compound, space group, case, functional, remark, ε(+1/0) − Ev [eV]
apatite-type NaSr₃Y(PO₄)₃F, "P3̄, no. 147", Na-on-F antisite, ML-HSE06, further charges may be stable, 4.6
Cu1 O2 Rh1, "R3̄m, no. 166", H interstitial defect, ML-DD-RSH-CAM, further charges may be stable, 0.7
ordered CdTe₀.₇₅Se₀.₂₅, "P4̄3m, no. 215", La atom occupying a Cd lattice site, ML-r²SCAN+rVV10 with HSE06 band edges, further charges may be stable, 1.4
Mg3 S1 Se2, "Cc, no. 9", Ba atom occupying a Mg lattice site, ML-r²SCAN+rVV10 with HSE06 band edges, further charges may be stable, 0.5
Mg3 N2, "Ia3̄, no. 206", Li interstitial defect, ML-r²SCAN with HSE06 band edges, further charges may be stable, 2.7
H4 K2 Mg1, "I4/mmm, no. 139", Al atom occupying a Mg lattice site, ML-HSE06, further charges may be stable, 4.0
ordered Mg₀.₂₅Cd₀.₇₅S, "P4̄3m, no. 215", Fe atom occupying a Mg lattice site, ML-r²SCAN+rVV10 with HSE06 band edges, further charges may be stable, 1.4
Cs1 K1 Te1, "Pnma, no. 62", I atom occupying a Te lattice site, ML-HSE06, further charges may be stable, 2.9
Be1 N2 Zr1, "P3m1, no. 156", Al atom occupying a Zr lattice site, ML-HSE06, further charges may be stable, 0.2
Cu2CdSnSe2S2, Fmm2, Mg on Cu's site, ML-HSE06, further charges may be stable, 0.8
C₃₇H₂₈O₄, "I4̄, no. 82", F atom occupying an O lattice site, ML-HSE06, further charges may be stable, 1.2
Ba1 N10 Si7, "Pc, no. 7", Rb atom occupying a Ba lattice site, ML-HSE06, further charges may be stable, 0.1
luzonite-type In₀.₂₅Ga₀.₇₅N, -, Si atom occupying a Ga lattice site, ML-DD-RSH-CAM, further charges may be stable, 2.4
B5 O12 Sc3, "Pmna, no. 53", Zr atom occupying a Sc lattice site, ML-DD-RSH-CAM, further charges may be stable, 5.9
Hg3 Mg8 Re1 S12, "P1̄, no. 2", Mo atom occupying a Re lattice site, ML-DD-RSH-CAM, further charges may be stable, 0.8
Ba1 F2 Mo1 O5 Ti1, "P2₁/c, no. 14", F vacancy defect, ML-HSE06, further charges may be stable, 3.5